{"compound": "AuGe2In", "space_group": "Cmcm", "method": "ML-DFT-r2SCAN", "reflectance (633 nm) [%]": 67.7}